HfO2/crystalline MoZr interface, interfacial oxygen 4.5 nm⁻²
functional: ML-r2SCAN
remark: a learned potential made the glass
rigid work of separation: 3.50 J/m^2

ZrO2/ZnTi interface, interfacial oxygen 2 nm⁻²
functional: ML-r2SCAN
remark: a learned potential made the glass
rigid work of separation: 3.66 J/m^2

SiO2/La3Nb interface
functional: ML-r2SCAN
remark: a learned potential made the glass
rigid work of separation: 2.81 J/m^2

HfSiO4/crystalline Ta3Ru interface
functional: ML-r2SCAN
remark: a learned potential made the glass
rigid work of separation: 2.34 J/m^2

ZrO2/La3Ir interface
functional: ML-r2SCAN
remark: a learned potential made the glass
rigid work of separation: 3.51 J/m^2

ZrO2/Ti3W interface
functional: ML-r2SCAN
remark: a learned potential made the glass
rigid work of separation: 4.30 J/m^2

Al2O3/crystalline WZrC2 interface
functional: ML-r2SCAN
remark: a learned potential made the glass
rigid work of separation: 1.44 J/m^2

CaCu on amorphous HfO2
functional: ML-r2SCAN
remark: a learned potential made the glass
rigid work of separation: 2.58 J/m^2

SiO2/Pb3In interface
functional: ML-r2SCAN
remark: a learned potential made the glass
rigid work of separation: 0.04 J/m^2

Al2O3/HfPb interface, interfacial oxygen 2 nm⁻²
functional: ML-r2SCAN
remark: a learned potential made the glass
rigid work of separation: 1.78 J/m^2

crystalline GaC on amorphous Al2O3
functional: ML-r2SCAN
remark: a learned potential made the glass
rigid work of separation: 1.59 J/m^2

PdV on amorphous HfO2
functional: ML-r2SCAN
remark: a learned potential made the glass
rigid work of separation: 2.22 J/m^2

HfO2/Zr3Rh interface
functional: ML-r2SCAN
remark: a learned potential made the glass
rigid work of separation: 3.51 J/m^2

Al2O3/crystalline ScTiN2 interface
functional: ML-r2SCAN
remark: a learned potential made the glass
rigid work of separation: 1.33 J/m^2

ZrO2/largely disordered PbTi interface
functional: ML-r2SCAN
remark: a learned potential made the glass
rigid work of separation: 1.92 J/m^2

BeNb on amorphous Al2O3
functional: ML-r2SCAN
remark: a learned potential made the glass
rigid work of separation: 2.69 J/m^2

HfO2/crystalline Ta3ZrC4 interface
functional: ML-r2SCAN
remark: a learned potential made the glass
rigid work of separation: 1.91 J/m^2

Al2O3/Ir3Rh interface
functional: ML-r2SCAN
remark: a learned potential made the glass
rigid work of separation: 1.40 J/m^2

Al2O3/crystalline Mo3WN4 interface
functional: ML-r2SCAN
remark: a learned potential made the glass
rigid work of separation: 1.68 J/m^2

SiO2/crystalline PtW interface
functional: ML-r2SCAN
remark: a learned potential made the glass
rigid work of separation: 1.29 J/m^2

IrV on amorphous HfO2 with 4.5 O/nm² between them
functional: ML-r2SCAN
remark: a learned potential made the glass
rigid work of separation: 3.48 J/m^2

ZrO2/RhTi interface
functional: ML-r2SCAN
remark: a learned potential made the glass
rigid work of separation: 3.29 J/m^2

ZrO2/Fe3Sb interface
functional: ML-r2SCAN
remark: a learned potential made the glass
rigid work of separation: 0.30 J/m^2

ZrO2/GaZr interface, interfacial oxygen 7 nm⁻²
functional: ML-r2SCAN
remark: a learned potential made the glass
rigid work of separation: 3.42 J/m^2